1. Hg4Si3Te5 in P21, (100) surface: an ML model of the study of adsorption in HSE06 (starting from r²SCAN's structures) HSE06 adsorption energy of H 0.40 eV
2. ZrAs/H-terminated diamond (001): ML-r²SCAN with HSE06 band edges (remark: this method failed a lab check) barrier height ΦBn 4.74 eV
3. amorphous Hf74Y18Al8 oxide: ML-r²SCAN+rVV10 (remark: a learned potential made the glass) dens. 8.37 g/cc
4. In(101) on N-ended Ta2N(−12−11) (ε-Fe2N structure): ML-r²SCAN+rVV10 (remark: this method failed a lab check) separation work 1.88 J/m2
5. ordered CdS₀.₈Se₀.₂ in P3m1: ML-r²SCAN and r²SCAN+rVV10 clamped-ion dielectric permittivity ε(∞) 5.58
6. spinel Mg₂GeO₄ (111)/γ-Bi₂MoO₆ (110) heterostructure: ML-r²SCAN+rVV10 with HSE06 band edges valence band offset Ev(Mg₂GeO₄) − Ev(Bi₂MoO₆) -0.70 eV
7. cesium potassium tin antimonide (CsKSn₂Sb₂) in P4̄3m, (210) slab: ML-DFT-r2SCAN E_vac − E_VBM 3.20 eV
8. Ge₃O₄ in I4₁/amd: ML-r²SCAN, with HSE06's ε∞ static dielectric constant κ 13.6
9. Ge₀.₅₉₃₇₅Si₀.₄₀₆₂₅/Ge₀.₅Si₀.₅, pseudomorphic on Si₀.₉₃₇₅Ge₀.₀₆₂₅(001): ML-HSE06 + SOC (remark: this method failed a lab check) valence band offset Ev(Si₀.₄₀₆₂₅Ge₀.₅₉₃₇₅) − Ev(Si₀.₅Ge₀.₅) 0.11 eV
10. Re/diamond (111): ML-DFT-r2SCAN specific interfacial energy 3.72 J/m2
11. Hf2Al5Ge in Cmmm, (001) surface: ML-DFT-r2SCAN work function 4.02 eV
12. CsSnI2Br in P4/mmm: ML-r²SCAN+U+rVV10 formation energy from the elements -1.13 eV atom⁻¹
13. CoNiRa₂Ge₄O₁₂ in C2, T/K = 300: ML-r²SCAN+U lattice thermal conductivity without isotope scattering 2.62 W/mK
14. SnInAl₂ScO₈ in R3: ML-DFT-r2SCAN electron band mass 0.40 mₑ
15. CaPdGe2 in Immm, (100) surface: ML-DFT-r2SCAN γ_surf 1.00 J/m2
16. hexagonal Nb₄AlC₃ (0001)/monoclinic Al₂O₃ (100) interface: ML-r²SCAN+rVV10 with HSE06 band edges (remark: this method failed a lab check) barrier height ΦBn 1.73 eV
17. Be₆BCl₃F₁₂ in I4̄2m: ML-DFT-r2SCAN electron band mass 0.68 mₑ
18. Li₂GeN₂ in P2₁/c: ML-DFT-r2SCAN clamped-ion dielectric permittivity ε(∞) 4.49
19. Si₀.₃₄Te₀.₆₆ glass: ML-DFT-HSE06 (remark: a learned potential made the glass) predicted electronic gap not counting tail states 1.80 eV
20. Sc₄GeSbTe₂ in P2/m, (001) slab: ML-r²SCAN+rVV10 γ_surf 0.97 J/m2
21. Sc3Zr7C9 in P1, neutral Zr vacancy, Zr-rich: ML-DFT-r2SCAN E_form 6.91 eV
22. bilayer WLi2S4: ML-r²SCAN+rVV10 (remark: this method failed a lab check) work of adhesion (Wad) 0.183 J/m2
23. FeTiO₄H₂ in R3m: ML-r²SCAN+rVV10 shear modulus μ 39.7 GPa
24. iridium indium boride (Ir₃InB) in Pm3̄m, (111) slab: ML-DFT-r2SCAN ΔE_O* (r2SCAN) -0.06 eV